Machine-learning estimates, not calculations

When a defect pair of a substitutional Be impurity at the In site and a substitutional Al impurity at the In site in bixbyite indium(III) oxide is calculated with ML-HSE06, the pair binding energy (neutral pair from neutral constituents, energy released on pairing) is 0.15 eV.
When a defect pair of a substitutional Zn impurity at the Zr site and a substitutional P impurity at the Zr site in monoclinic HZO (Pc) (ordered alloy structure) is calculated with ML-predicted HSE06, the pair binding energy ((P_Zr-Zn_Zr)[1−] from P_Zr[1+] + Zn_Zr[2−], energy released on pairing) is 0.87 eV.
When Pt on Si's site next to interstitial N in diamond cubic Si (Fd-3m) is calculated with estimated HSE06 (remark: shallow levels aren't counted), the (0/1+) level relative to the valence band maximum is 0.34 eV.
We ran estimated HSE06 on a defect pair of the Be interstitial and a substitutional Fe impurity at the Al site in sapphire (aluminum oxide) and found that its pair binding energy (neutral pair from neutral constituents, energy released on pairing) is 3.21 eV.
We ran ML-HSE06 on In on Al's site next to interstitial Cu in zinc-blende AlAs (F-43m) (remark: shallow levels aren't counted) and found that its (1−/1+) level relative to the valence band maximum is 1.93 eV.
When a defect pair of an In vacancy and a substitutional Si impurity at the Zn site in monoclinic IGZO (P2/m) (ordered alloy structure) is calculated with surrogate HSE06 (remark: shallow levels aren't counted), the (0/2+) level relative to the valence band maximum is 0.77 eV.
We ran ML-predicted HSE06 on a defect pair of a substitutional Nb impurity at the Ga site and a substitutional Fe impurity at the Ga site in β-gallium(III) oxide (C2/m) and found that its pair binding energy (neutral pair from neutral constituents, energy released on pairing) is 0.37 eV.
When a defect pair of a substitutional Zn impurity at the Zr site and a substitutional N impurity at the O site in monoclinic zirconium dioxide (P2₁/c) is calculated with ML-predicted HSE06 (remark: shallow levels aren't counted), the (0/1+) level relative to the valence band maximum is 2.44 eV.
When a defect pair of a substitutional Te impurity at the N site and a substitutional C impurity at the N site in wurtzite aluminum nitride is calculated with surrogate HSE06, the pair binding energy (Fermi level in the middle of the gap, energy released on pairing) is 0.79 eV.
We ran ML-estimated HSE06 on C on Hf's site next to Si on Hf's site in monoclinic HfO2 (P21/c) (remark: shallow levels aren't counted) and found that its (3+/4+) level relative to the valence band maximum is 0.06 eV.
We ran ML-HSE06 on a defect pair of the Na interstitial and a substitutional Li impurity at the Si site in α-quartz silicon dioxide (P3₂21) and found that its pair binding energy (neutral pair from neutral constituents, energy released on pairing) is 7.51 eV.
We ran ML-HSE06 on a defect pair of a substitutional Se impurity at the As site and a substitutional Sb impurity at the B site in cubic boron arsenide and found that its pair binding energy ((Sb_B-Se_As)[1+] from Sb_B[0] + Se_As[1+], energy released on pairing) is 0.79 eV.
We ran surrogate HSE06 on a defect pair of a substitutional F impurity at the Si site and a substitutional B impurity at the C site in beta-silicon carbide and found that its pair binding energy ((B_C-F_Si)[1+] from B_C[0] + F_Si[1+], energy released on pairing) is 2.93 eV.
When B migration by the interstitial mechanism in InGaAs2 (P-4m2) (ordered zinc-blende, charge -1) is calculated with estimated HSE06, the migration barrier is 1.03 eV.
We ran surrogate HSE06 on a defect pair of a substitutional La impurity at the B site and antisite B on the N sublattice in h-boron nitride (remark: shallow levels aren't counted) and found that its acceptor ionization energy (1−/0) is 3.88 eV.
We ran estimated HSE06 on a defect pair of a substitutional Zr impurity at the Ga site and a substitutional Zr impurity at the Ga site in zinc-blende gallium(III) arsenide and found that its pair binding energy ((Zr_Ga-Zr_Ga)[1+] from Zr_Ga[1+] + Zr_Ga[1+] + e⁻, energy released on pairing) is -0.14 eV.